Approximate values from a learned model for real and hypothetical materials (not first-principles results).

SrP5 [Pnma] | ML-DFT (r2SCAN) | plasma frequency 2.03 eV
orthorhombic BaCu₅Ga₂ [#71] | ML-DFT (r2SCAN) | plasma frequency 5.12 eV
cubic ZnHf₂Se₄ [#227] | ML-DFT (r2SCAN) | plasma frequency 3.19 eV
Zr3PdPt2La3 [P-62m] | ML-DFT (r2SCAN) | plasma frequency 2.76 eV
orthorhombic ScTa₃C₂Se₂ [#59] | ML-r2SCAN, from the Fermi surface | mean plasma frequency 3.22 eV
orthorhombic La₉Y₃Sn₃Bi₇ [#65] | ML-r2SCAN+rVV10 | plasma frequency 1.72 eV
cubic Mo₂CrN₄ [#227] | ML-DFT (r2SCAN) | plasma frequency 2.79 eV
monoclinic Ba₆Pd₂As [#12] | ML-r2SCAN+rVV10 | plasma frequency 1.63 eV
orthorhombic Sc₂YZr₃ [#63] | ML-DFT (r2SCAN) | plasma frequency 2.62 eV
orthorhombic Ru₂MnSn [#63] | ML-DFT (r2SCAN) | plasma frequency 3.09 eV
tetragonal Rh₂CoSb | ML-DFT (r2SCAN) | plasma frequency 5.04 eV
monoclinic TaTi₁₂V₂Mo₂W [#12] | ML-DFT (r2SCAN) | plasma frequency 2.24 eV
tetragonal Sr₂Cu₄GaCo₃ [#115] | ML-DFT (r2SCAN) | plasma frequency 2.89 eV
PuPb3 [Pm-3m] | ML-DFT (r2SCAN) | plasma frequency 3.92 eV
monoclinic LaAlIn₂CuPd₃ [#6] | ML-DFT (r2SCAN) | plasma frequency 4.71 eV
tetragonal BaCaMg₃In₅Rh₄ [#139] | ML-DFT (r2SCAN) | plasma frequency 3.66 eV
Sc2RhHfPt4 [P-6m2] | ML-DFT (r2SCAN) | plasma frequency 3.68 eV
triclinic BaY₂Mg₂C₃ [#2] | ML-DFT (r2SCAN) | plasma frequency 2.21 eV
Y2Ag6V [P-3m1] | ML-DFT (r2SCAN) | plasma frequency 2.93 eV
rhombohedral AlZr₄Te₈ [#166] | ML-DFT (r2SCAN) | plasma frequency 2.39 eV
Zr2Ni2Ge [Cm] | ML-r2SCAN, from the Fermi surface | mean plasma frequency 2.70 eV
orthorhombic YAuPd₂Al [#44] | ML-DFT (r2SCAN) | plasma frequency 5.14 eV
monoclinic RhPdGa₂ [#12] | ML-DFT (r2SCAN) | plasma frequency 5.21 eV
orthorhombic Sr₂Ga₄PtB₄ [#69] | ML-DFT (r2SCAN) | plasma frequency 2.58 eV